Machine-learning estimates, not calculations

monoclinic HfO2 in P21/c, nearest-neighbor pair of F replacing an O atom and Be in place of one Hf atom
functional: estimated HSE06
remark: shallow levels aren't counted
energy of the +1/-1 transition above the valence band top: 1.13 eV